Rough figures, taken from calculations and perturbed at random

* monoclinic HfO2, vacancy of Hf next to interstitial H: approximate HSE06 (remark: the host may rearrange around v_Hf–H_i(0)) thermodynamic charge transition level (0/-1) from the valence band 1.83 eV
* HfZrO4 (space group Pc), Y_Hf-Y_Zr complex, an ordered alloy: approximate HSE06 (remark: the host may rearrange around Y_Hf–Y_Zr(+2); the host may rearrange around Y_Hf–Y_Zr(+1)) +2/+1 ionization level above the VBM 0.5 eV
* θ-Al2O3 (space group C2/m), F substituting for O paired with an O vacancy: approximate HSE06 location of ε(0/-1) above the valence band edge 6.06 eV
* silicon, N_Si substitution: approximate HSE06 energy of the +1/0 transition above the valence band top 0.11 eV